Rough figures, taken from calculations and perturbed at random

| crystal | system | functional | remark | binding energy at E_F = the host's own trapped hole's level [eV] |
|---|---|---|---|---|
| monoclinic HfO2 | Ba_Hf substitutional defect directly beside Sn on the Hf sublattice | approximate HSE06 | the host may rearrange around Ba_Hf–Sn_Hf(+1); a lower state of Ba_Hf–Sn_Hf(+1) may be missing; the host may rearrange around Ba_Hf(+1); a lower state of Ba_Hf(+1) may be missing | -0.1 |